- RhSCl₉ in No. 12: ML-r2SCAN+rVV10 shifted to the HSE06 gap refractive index n (λ → ∞) 2.15
- Sr₂Bi₂Se₅ in No. 164: ML-r2SCAN+rVV10 shifted to the HSE06 gap refractive index n (λ → ∞) 3.08
- Tl₅YS₄ in No. 12: ML-r2SCAN+rVV10 shifted to the HSE06 gap refractive index n (λ → ∞) 3.00
- LiBa₄Al₂B₈O₁₈Br₃ in No. 102: ML-r2SCAN shifted to the HSE06 gap refractive index n (λ → ∞) 1.69
- CsTlAl2F8 in I-4: ML-r2SCAN shifted to the HSE06 gap refractive index n (λ → ∞) 1.469
- PbGa2S4 in Cccm: ML-r2SCAN shifted to the HSE06 gap + SOC refractive index n (λ → ∞) 2.64
- BaWO₃F₂ in No. 6: ML-r2SCAN shifted to the HSE06 gap refractive index n (λ → ∞) 1.85
- Np₃TaVO₁₄ in No. 14: ML-r2SCAN shifted to the HSE06 gap refractive index n (λ → ∞) 2.14
- Cs2KCrF6 in Fm-3m: ML-r2SCAN shifted to the HSE06 gap refractive index n (λ → ∞) 1.511
- Be₂Pd₃O₈ in No. 166: ML-r2SCAN shifted to the HSE06 gap refractive index n (λ → ∞) 2.59
- CuAu₂F₈ in No. 14: ML-r2SCAN+U shifted to the HSE06 gap refractive index n (λ → ∞) 1.71
- Cs₂KLuI₆ in No. 225: ML-r2SCAN+rVV10 shifted to the HSE06 gap refractive index n (λ → ∞) 1.83